Values estimated by a neural network for known or invented materials:

- PuCuF₆ (space group P-31m, trigonal): ML-r2SCAN+U+rVV10 net magnetic moment 0.364 μB/atom
- Fm-3m Pt (111) contact to C2/c Ba₂ZnO₃ (001): ML-r2SCAN+rVV10 with HSE06 band edges (remark: this method failed a lab check) hole barrier 2.13 eV